Surrogate-model predictions

Calculations on interstitial F next to interstitial Na in diamond cubic Si with estimated HSE06 (remark: shallow levels aren't counted) yield a transition level below conduction band (+2/0) of 0.82 eV.
With estimated HSE06, we obtain for one Fe atom in an interstitial position in the first coordination shell of As occupying one Sb site in zinc-blende GaSb in F-43m (remark: shallow levels aren't counted) a +1/0 transition level relative to the CBM (downward) of 0.5 eV.
With ML-predicted HSE06, we obtain for the Ge_Zr substitutional defect with an extra Cr atom between lattice sites as its nearest neighbour in monoclinic ZrO2 (remark: shallow levels aren't counted) a CBM-referenced depth of ε(+2/+1) of 2.48 eV.
Calculations on a Te_C substitution next to an extra, interstitial Ni atom in 4H-SiC with ML-HSE06 (remark: shallow levels aren't counted) yield a transition level below conduction band (+2/+1) of 1.25 eV.
With surrogate HSE06, we obtain for a nearest-neighbor pair of a Na_i interstitial and an extra, interstitial H atom in diamond (C) (remark: shallow levels aren't counted) a CBM-referenced depth of ε(+2/+1) of 4.9 eV.
Calculations on Y on the Zr sublattice adjacent to Cl occupying one O site in zircon (ZrSiO4) with ML-estimated HSE06 (remark: shallow levels aren't counted) yield a transition level below conduction band (0/-2) of 0.49 eV.
With ML-predicted HSE06, we obtain for Ba on Al's site next to Li on Al's site in α-Al2O3 (remark: shallow levels aren't counted) a transition level below conduction band (+2/+1) of 7.74 eV.
Calculations on a complex of a K_i interstitial and a Mn interstitial in hafnon, HfSiO4 with ML-predicted HSE06 (remark: shallow levels aren't counted) yield a transition level below conduction band (+4/+3) of 5.83 eV.
With ML-predicted HSE06, we obtain for C on the O sublattice in the first coordination shell of substitutional N on the O site in β-Ga2O3 (remark: shallow levels aren't counted) an energy of the +4/+3 transition below the conduction band bottom of 3.23 eV.
With ML-HSE06, we obtain for the first-neighbour pair formed by Zr substituting for Hf and Fe occupying one Hf site in m-HfO2 (remark: shallow levels aren't counted) a charge transition level (-1/-2) below the conduction band minimum of 2.31 eV.
Calculations on the N monovacancy in the first coordination shell of one S atom in place of a host N atom in wurtzite GaN with ML-HSE06 (remark: shallow levels aren't counted) yield an energy of the +2/+1 transition below the conduction band bottom of 0.77 eV.
With ML-predicted HSE06, we obtain for the first-neighbour pair formed by substitutional Sr on the Zr site and C at a site normally held by O in HfZrO4 in Pc (an ordered alloy) (remark: shallow levels aren't counted) a +4/+2 transition level relative to the CBM (downward) of 2.72 eV.